Hf₅Cd₄C₃ in R-3m by ML-GGA-PBEsol → ρ(300 K) 16.3 μΩ·cm
CaSb₂F₁₂ in C2 by ML-r²SCAN+U → bulk modulus B 15.1 GPa
Mg4HgS5 in I-4, (210) surface by ML-r²SCAN+rVV10 → ionisation energy 6.50 eV
hafnium metal (Hf) in P6₃/mmc, dilute solid solution of gold by ML-r²SCAN → enthalpy of solution from the pure element -0.46 eV
Ba₂La₃ZnMo₂O₁₃ in P2₁/c by ML-HSE → estimated bandgap energy 1.49 eV
Nb₂Se₉ in P-1, fluorine atom occupying a selenium lattice site (FSe) by ML-HSE (remark: further charges may be stable) → (+/0) thermodynamic transition level above the valence band edge 0.17 eV
MgSiAsP in Cc, magnesium vacancy hopping, ion charge: 3, path: the easiest by ML-r²SCAN+rVV10 on a learned potential's paths → migration energy barrier 0.54 eV
BaZrO₃/K₀.₅Ag₀.₅Ta₀.₂₅Nb₀.₇₅O₃ interface, coherently strained to (001)-oriented CaZr₀.₅Sn₀.₅O₃ by an ML model of a dielectric-dependent hybrid + spin-orbit coupling (remark: this method failed a lab check) → VBM of BaZrO₃ relative to K₀.₅Ag₀.₅Ta₀.₂₅Nb₀.₇₅O₃ -0.63 eV
ScCo6Ge4Si2 in P6/mmm by ML-r²SCAN → direction-averaged coefficient of linear thermal expansion (CLTE) at 300 K 10.1 10⁻⁶/K
Co2Cl3F3 in P21/c by ML-r²SCAN+U and HSE06 → clamped-ion dielectric permittivity ε(∞) 4.01
Sc₂FeIn in P4/mmm by ML-r²SCAN → bulk modulus B 76 GPa
Fm-3m Au(110) on P21/m ZrS3(001) by ML-r²SCAN+rVV10 (remark: this method failed a lab check) → separation work 0.73 J m-2
amorphous Al₀.₆₅Y₀.₂₂Si₀.₁₃O₀.₆₂₆N₀.₆₂₆ by ML-r²SCAN+rVV10 (remark: a learned potential made the glass) → energy of formation from the elements -2.34 eV/atom
La₃CuIn₃ in Imm2 by ML-r²SCAN → Drude plasma frequency 2.23 eV
MgS₆F₂(11-1) in C2/m, from the bulk band edges by ML-r²SCAN+rVV10 → ionisation energy 6.06 eV
In₂Hf₃F₈ in C2/c by ML-r²SCAN+rVV10 → hole effective mass 1.78 mₑ
BTa3O9 in P21/m by ML-HSE → clamped-ion dielectric permittivity ε(∞) 4.31
Sr₅ZnO₆ in C2/m, missing oxygen atom (VO), optimal growth conditions for forming the defect by ML-r²SCAN with HSE06 band edges (remark: further charges may be stable) → energy of defect formation with the Fermi level at the gap centre 0.72 eV
PdAs₂/Ge(111) by ML-r²SCAN → specific interface energy γi 0.70 J m-2
BaSnNbN₃ in P2₁/c by ML-r²SCAN → bulk modulus B 52 GPa
sodium aurate (NaAuO₂) in P2₁/c by ML-r²SCAN → electron effective mass m* 1.48 mₑ
ZnGa₇Al₄(110) in P-1 by ML-r²SCAN → vacuum work function 4.17 eV
LaY₂Mg₆Ni₃Sn₃(20-1) in P1 by ML-r²SCAN → vacuum work function 3.41 eV
CaCo₉Bi₁₂Rh₁₀(011) in P2₁ by ML-RPBE → E_ads of OH (RPBE) -0.34 eV